Surrogate-model predictions

formula, method, remark, result
ScNi₂ (110) (Fd3̄m)/Sr₂NBr (101̄4) (R3̄m) junction, estimated r2SCAN+rVV10, this method failed a lab check: work of separation, separation work 1.58 J/m2
TiSi₂ (010) (Cmcm)/Co₂Si (001) (Pnma) junction, estimated r2SCAN+rVV10, -, separation work 4.45 J/m2
LiRhO₂ (0001) (R3̄m)/CaSnO₃ (011̄2) (R3̄) junction, estimated r2SCAN+rVV10, -, separation work 1.24 J/m2
Pbcm PbO(100) on R-3c IrF3(0001), estimated r2SCAN+rVV10, -, separation work 1.06 J/m2
Li(110) on Ca-ended CaTiO3(010) (orthorhombic perovskite structure), estimated r2SCAN+rVV10, this method failed a lab check: a work of adhesion's change between two substrates, ideal work of separation (W_sep) 1.02 J/m2
P63/mcm Hf5Al3N(10-10) on Pnma YScO3(001), estimated r2SCAN+rVV10, this method failed a lab check: work of separation, separation work 1.98 J/m2
ZrSi (010) (Cmcm)/CuAl₂ (101) (I4/mcm) junction, estimated r2SCAN+rVV10, -, separation work 2.49 J/m2
P-3m1 HfTe2(0001) on Pnma LaYO3(100), estimated r2SCAN+rVV10, this method failed a lab check: work of separation, separation work 0.51 J/m2
WSi₂ (110) (I4/mmm)/MoP (101̄0) (P6̄m2) junction, estimated r2SCAN+rVV10, -, separation work 2.52 J/m2
interface between Ce (111) and Li-terminated LiAlO₂ (101), estimated r2SCAN+rVV10, this method failed a lab check: a work of adhesion's change between two substrates, ideal work of separation (W_sep) 1.14 J/m2
Er (101̄0) (P6₃/mmc)/Dy₂O₃ (110) (Ia3̄) junction, estimated r2SCAN+rVV10, this method failed a lab check: work of separation, separation work 2.41 J/m2
Fm-3m Au(100) on Pnnm OsP2(101), estimated r2SCAN+rVV10, this method failed a lab check: work of separation, separation work 2.29 J/m2
NbTe₄ (110) (P4/mcc)/Ta₅B₆ (010) (Cmmm) junction, estimated r2SCAN+rVV10, -, separation work 1.77 J/m2
Pnma SrCO3(001) on P4mm BaTiO3(110), estimated r2SCAN+rVV10, -, separation work 0.83 J/m2
VH₂ (111) (Fm3̄m)/Pt₂Ge (101̄1) (P6̄2m) junction, estimated r2SCAN+rVV10, -, separation work 2.28 J/m2
Ce(111) on Ca-ended CaZrO3(010) (orthorhombic perovskite structure), estimated r2SCAN+rVV10, this method failed a lab check: a work of adhesion's change between two substrates, ideal work of separation (W_sep) 1.35 J/m2
LaSe (100) (Fm3̄m)/ZnSe (110) (F4̄3m) junction, estimated r2SCAN+rVV10, this method failed a lab check: work of separation, separation work 0.69 J/m2
Pbcn V2C(010) on I-42d CuGaS2(101), estimated r2SCAN+rVV10, this method failed a lab check: work of separation, separation work 2.63 J/m2
SrPd₂ (110) (Fd3̄m)/Pr₂O₂Se (011̄1) (P3̄m1) junction, estimated r2SCAN+rVV10, this method failed a lab check: work of separation, separation work 1.27 J/m2
ZnS (110) (F4̄3m)/CaNb₂O₆ (100) (Pbcn) junction, estimated r2SCAN+rVV10, -, separation work 0.46 J/m2
Pm-3m KMgF3(100) on I-42m Cu2CdGeSe4(001), estimated r2SCAN+rVV10, -, separation work 0.41 J/m2
ZnSiN₂ (100) (Pna2₁)/BaBr₂ (101) (Pnma) junction, estimated r2SCAN+rVV10, -, separation work 0.77 J/m2
TaN (101̄1) (P6̄m2)/SbI₃ (101̄1) (R3̄) junction, estimated r2SCAN+rVV10, this method failed a lab check: work of separation, separation work 2.4 J/m2
YGe₃ (021) (Cmcm)/Ni₃Ge (100) (Pm3̄m) junction, estimated r2SCAN+rVV10, -, separation work 3.81 J/m2
PdGe (011) (Pnma)/CaGe₂O₅ (101̄) (P1̄) junction, estimated r2SCAN+rVV10, this method failed a lab check: work of separation, separation work 1.19 J/m2
Fd-3m ZrW2(110) on Pm-3m Sc3InN(110), estimated r2SCAN+rVV10, -, separation work 3 J/m2
SrRuO₃ (010) (Pnma)/YCo₅ (101̄0) (P6/mmm) junction, estimated r2SCAN+rVV10, -, separation work 3.75 J/m2
Pa-3 MgTe2(110) on F-43m TiNiSn(110), estimated r2SCAN+rVV10, -, separation work 2.09 J/m2
P6/mmm NbAu2(11-20) on Pnma SrHfO3(010), estimated r2SCAN+rVV10, this method failed a lab check: work of separation, separation work 1.92 J/m2
Cu(111) on RuB2(210) (ruthenium diboride structure), estimated r2SCAN+rVV10, "this method has passed no lab check, and failed one on pairs that react", ideal work of separation (W_sep) 3.05 J/m2
YGa₂ (101̄1) (P6/mmm)/NbN (101̄1) (P6̄m2) junction, estimated r2SCAN+rVV10, -, separation work 3.12 J/m2
NiB (111) (Cmcm)/YCu₅ (101̄0) (P6/mmm) junction, estimated r2SCAN+rVV10, -, separation work 3.12 J/m2